Crystal	Theory	Valence offset (film less substrate) [eV]
HfSiO4(110) [I41/amd]/NaYS2(10-14) [R-3m] heterointerface	ML-r2SCAN+rVV10 with HSE06 band edges	-3.17
InAs(100) [F-43m]/NaCl(100) [Fm-3m] heterointerface	ML-r2SCAN+rVV10 with HSE06 band edges	3.71
CaHI(001) [P4/nmm]/BaGeO3(100) [Pm-3m] heterointerface, coincidence cell 2	ML-r2SCAN+rVV10 with HSE06 band edges	-0.02
CdSe(10-10) [P63mc]/SrZrO3(100) [Pm-3m] heterointerface	ML-r2SCAN+rVV10 with HSE06 band edges	1.40